## amorphous B81H14N5 at 1.175 g/cm³
ML-r²SCAN+rVV10 results
remark: a learned potential made the glass
Young's modulus: 73 GPa

## YMgSnAsIr2Pt4 (space group P-3)
ML-r²SCAN results
energy of formation: -0.66 eV per atom

## In0.8125Al0.1875As0.875Sb0.125/InAs on GaSb(001)
ML-HSE06+SOC results
remark: this method failed a lab check
hole barrier from the first layer into the second: 0.06 eV

## Fe7GaN2 (space group Fm-3m), neutral N vacancy, N-rich
ML-r²SCAN results
defect formation energy: 0.50 eV

## NaAu2Ir2(112) surface (space group P4/nmm)
ML-r²SCAN results
work function: 4.47 eV

## GaAs–Si heterointerface on GaAs(001)
ML-HSE06+SOC results
remark: this method failed a lab check
electron barrier from the first layer into the second: -0.62 eV

## BaPaTaO6(11-20) surface (space group P312)
ML-r²SCAN results
surface energy: 0.87 J/m²

## CaCo3(CO3)4 (space group R3)
ML-r²SCAN+U results
mean electron mass: 24.6 electron masses

## Al2O3–Y2O3–La2O3 glass (54 mol% Al2O3, 26 mol% Y2O3, 20 mol% La2O3)
ML-HSE06 results
remark: a learned potential made the glass
predicted gap with tail states: 5.23 eV

## amorphous Sc44S39La17 oxide
an ML model of a learned potential results
density: 3.92 g/cm³

## ScAl9In2 (space group R-3m)
ML-r²SCAN results
bulk modulus: 76 GPa

## amorphous Si71Al21B8 oxynitride with 45% N
ML-r²SCAN+rVV10 results
remark: a learned potential made the glass
Young's modulus: 152 GPa